# Properties predicted by machine learning for known or invented materials

With ML-r2SCAN with HSE06 band edges, we obtain for F-terminated diamond (001) contacted by Zr₃Ir (remark: this method failed a lab check) an electron barrier of 0.36 eV.